Crystal & Symmetry & Method & Remark & Result \\
\hline
orthorhombic K₂AgAs & Cmcm & ML-r2SCAN+SOC & - & conduction-band spin-splitting coefficient α 0.000 eV Å \\
tetragonal MgZrCo₂Sb₂ & I-42d & ML-r²SCAN & - & polaronic electron mass 1.7 m₀ \\
monoclinic Y₃Au₄In₇ & C2/m & ML-r²SCAN & - & imaginary part of the interband dielectric function at 1.25 eV 40 \\
tetragonal ordered Cs₀.₂₅Na₀.₇₅H & I4/mmm & ML-r2SCAN+rVV10 shifted to the HSE06 gap & - & zero-frequency electronic birefringence Δn(0) 0.010 \\
orthorhombic K₂PdGa₂ & Cmce & ML-r2SCAN+rVV10 & - & DOS at the Fermi level 0.35 per eV per atom \\
monoclinic LiAgBeGeS₄ & Pc & ML-r2SCANh & - & estimated smallest valence-to-conduction band separation at the same k-point 3.6 eV \\
tetragonal Na₂Ni₂Fe₃O₁₀ & I4/mmm & ML-r²SCAN & - & CIELAB lightness L* 58 \\
Ni (111)/anti-CdI2-type Ta₂C (0001) stack & - & ML-r2SCAN+rVV10 & this method failed a lab check & Young's contact angle 1 deg \\
trigonal KLaEuF₆ & P3 & ML-r²SCAN & - & energy separation to the next conduction band of the same spin 0.1 eV \\
Cs2WSe4 & Pnma & ML-r2SCAN+rVV10 & - & elastic constant C12 9 GPa \\
monoclinic KNpCl₆ & C2/m & ML-HSE & - & estimated smallest valence-to-conduction band separation at the same k-point 2.5 eV \\
monoclinic Rb₈In₂O₇ & P2₁/c & ML-r2SCAN+rVV10 & - & elastic constant C66 16 GPa \\
tetragonal Sc₅Cu₄In & P4/mmm & ML-r²SCAN & - & 450 nm reflectance 38 % \\
Au (111)/monoclinic tungsten trioxide-type WO₃ (−101) stack & - & ML-r2SCAN+rVV10 & - & interlayer distance at the interface 2.1 angstrom \\
orthorhombic CaIr₂Pt₃ & Cmmm & ML-r²SCAN & - & energetic preference for ferromagnetism over the lowest-lying alternative ordering -2 meV per magnetic atom \\
MoTe₂ (001) (P2₁/m)/NbB (010) (Cmcm), coincidence cell 3 & - & ML-r2SCAN+rVV10 & - & minimum interfacial distance 2.7 angstrom \\
orthorhombic CsHgInCl₆ & Pmna & ML-r2SCAN+U+rVV10 shifted to the HSE06 gap & - & reciprocal dispersive power 30 \\
rhombohedral CdScAsS(11-20) & R3m & ML-r2SCAN+rVV10 & - & estimated energy gap at the surface 0.9 eV \\
tetragonal La₅KSe₈ & I-4 & ML-r2SCAN shifted to the HSE06 gap+SOC & - & real part of the refractive index at 589 nm with the electric field perpendicular to c 3.1 \\
monoclinic C₁₇H₁₄AgClS₂O₅ & P2₁/m & ML-r2SCAN+SOC & - & r2SCAN gap with SOC 2.6 eV \\
orthorhombic MoRh₂B₄ & Immm & ML-r²SCAN & - & elastic constant C33 563 GPa \\
LaMgAl2In2 & P-3m1 & ML-r²SCAN & - & unscreened Drude plasma energy 4.8 eV \\
cubic CaRuNi₄ & F-43m & ML-r²SCAN & - & largest atom-resolved magnetic moment 1.4 μB \\
HI & Pnma & ML-HSE06+D3 & - & net magnetic moment μ 0.00 Bohr magnetons per atom \\